| compound | symmetry | system | method | remark | IP [eV] |
|---|---|---|---|---|---|
| AlFeSi4O11 (011) | P-1, No. 2 | from the bulk band edges | ML-hybrid DFT (HSE06) | - | 9.39 |
| BiSbO4 (10-2) | P2_1/c, No. 14 | from the bulk band edges | ML-r2SCAN+rVV10 | - | 6.73 |
| NaFeP2O7-II (001) | - | from the bulk band edges | ML-hybrid DFT (HSE06) | - | 9.05 |
| C24H24BN (101) | I-42m, No. 121 | from the bulk band edges | ML-hybrid DFT (HSE06) | - | 5.94 |
| Cs9K3Mn2O8 | P-1 | (10-1) surface, from the bulk band edges | ML-hybrid DFT (HSE06) | - | 1.83 |
| BaSr2Ag3S3F3 | P4/nmm | (101) surface, from the bulk band edges | ML-DFT (r2SCAN) | - | 4.32 |
| Mg5Zn4O9 (011) | Cmc2_1, No. 36 | from the bulk band edges | ML-DFT (r2SCAN) | - | 6.07 |
| GeSe2 (110) | Ibam, No. 72 | from the bulk band edges | ML-r2SCAN+rVV10 | - | 5.93 |
| Sr2BiAlS5 | Cmc21 | (310) surface, from the bulk band edges | ML-hybrid DFT (HSE06) | - | 5.84 |
| Ba2SmTaO6 (110) | Fm-3m, No. 225 | from the bulk band edges | ML-DFT (r2SCAN) | 4f levels left out | 5.73 |
| MgFe13PdO23 (100) | C2/c, No. 15 | from the bulk band edges | ML-hybrid DFT (HSE06) | - | 6.83 |
| Sr2MgAl2Si3O12 | P-1 | (100) surface, from the bulk band edges | ML-DFT (r2SCAN) | - | 7.53 |
| C6H4P4N2F8 (011) | P-1, No. 2 | from the bulk band edges | ML-DFT (r2SCAN) | - | 6.82 |
| SiS2 | P21/c | (111) surface, from the bulk band edges | ML-hybrid DFT (HSE06) | - | 7.41 |
| Cd3Si2GeAs3P3 (11-1) | P-1, No. 2 | from the bulk band edges | ML-hybrid DFT (HSE06) | - | 5.38 |
| O8H8Br2CoN2S2 (11-1) | C2/c, No. 15 | from the bulk band edges | ML-hybrid DFT (HSE06) | - | 7.26 |
| TlBiW2O8 (10-1) | C2/c, No. 15 | from the bulk band edges | ML-hybrid DFT (HSE06) | - | 7.18 |
| Li8Ge2TeSe7 (10-1) | Pm, No. 6 | from the bulk band edges | ML-hybrid DFT (HSE06) | - | 5.74 |
| MgZnSbF (111) | P4/nmm, No. 129 | from the bulk band edges | ML-hybrid DFT (HSE06) | - | 4.21 |
| Sc2Ag2GeTe2Se4 (001) | C2/m, No. 12 | from the bulk band edges | ML-r2SCAN+rVV10 | - | 5.17 |
| RaTiO4 (001) | P2_1/c, No. 14 | from the bulk band edges | ML-DFT (r2SCAN) | - | 5.23 |
| MgMoO4 | P-1 | (011) surface, from the bulk band edges | ML-hybrid DFT (HSE06) | - | 8.67 |
| Ba2PbUO6 (0001) | R-3, No. 148 | from the bulk band edges | ML-DFT (r2SCAN) | - | 3.50 |
| Rb2Li3GaO4 (010) | Ibam, No. 72 | from the bulk band edges | ML-DFT (r2SCAN) | - | 2.89 |